# Surrogate-model predictions

Compound	Symmetry	Functional	Remark	Estimated band gap [eV]
Ba4 Mg1 Mn3 S26 Sb6	P4$_{2}$mc	ML-HSE06 hybrid DFT	-	1.2
O8 Os1 Ti3	P1	ML-HSE06 hybrid DFT	-	1.4
Rb2Li3Lu5O10	R-3m	ML-HSE06 hybrid DFT	-	5.3
Al1 S1	Fmm2	ML-HSE06 hybrid DFT	-	2.2
Ni3(AsO4)2	R-3m	ML-HSE06 hybrid DFT	-	4.3
C14H14CoN2O4	P21/c	ML-HSE06 hybrid DFT	-	3.5
Br1 Fe3 Li3 O8 Sb2	Pmmm	ML-HSE06 hybrid DFT	-	2.4
Au1 Cs1 Te3 Th1	Cmcm	ML-HSE06 hybrid DFT	-	1.7
I1 La1 S1	Pbca	ML-HSE06+D3	-	3.4
O3 Se1 Zn4	Pmn2$_{1}$	ML-GW (G0W0 from HSE06)	-	2.8
F3 I4 S1 Ta3	P3m1	ML-HSE06+D3	-	1.7
Fe3 O14 Re3	P2/m	ML-HSE06 hybrid DFT	-	0.1
Cu1 Hg8 Se12 Zn3	P1	ML-HSE06 hybrid DFT	-	0.0
As7 Er1 S48 Sb24	Cm	ML-HSE06 hybrid DFT	4f levels left out	1.9
O4 Sc1 Ta1	Pbcn	ML-GW (G0W0 from r²SCAN)	-	5.8
In2 Li3 O6 Tl1	C2/m	ML-HSE06 hybrid DFT	-	3.0
Ca2 Cd1 S2 Se2 Zn1	P2$_{1}$/c	ML-HSEsol	-	2.8
Cr6 Dy4 Rh1 Se12	C2	ML-HSE06 hybrid DFT	4f levels left out	0.6
Tl4SnWI12	Pm	ML-G0W0 with spin-orbit coupling	-	0.9
Be1 Li1 P1	R3m	ML-HSE06 hybrid DFT	-	1.8
Eu2Ca3Sb4	P21/c	ML-HSE06 hybrid DFT	-	0.1
GaCuFe2Se2S2	I-4m2	ML-HSE06 hybrid DFT	-	2.1
Mg3 O12 Sr1 Ti4	R3	ML-HSE06 hybrid DFT	-	4.7
Ca2BeCo2O7	P-421m	ML-HSE06 hybrid DFT	-	2.5